Predictions of a model fitted to DFT for materials that may not exist.

Q: What does ML-r2SCAN give for glassy Ta$_{26.7}$Ba$_{3.3}$O$_{70}$ (remark: a learned potential made the glass)?
A: The static dielectric constant is 19.

Q: What does ML-r2SCAN give for amorphous Zn63Al37 oxide (remark: a learned potential made the glass)?
A: The static dielectric constant is 11.

Task: estimate the ML-r2SCAN result for glassy In$_{25.2}$W$_{8.2}$Mg$_{2.1}$O$_{64.5}$ (remark: a learned potential made the glass).
Answer: static dielectric constant 16

Q: What does ML-r2SCAN give for glassy gallium-germanium-arsenic-selenium (12 at.% Ga, 26 at.% Ge, 14 at.% As and 48 at.% Se) (remark: a learned potential made the glass)?
A: The static dielectric constant is 14.